Neural-network predictions for real and hypothetical materials (not simulated directly).

With ML-r2SCAN+rVV10, we obtain for a (11-2) slab of monoclinic Al4InRh3S12 in C2/m a γ_surf of 0.79 J/m².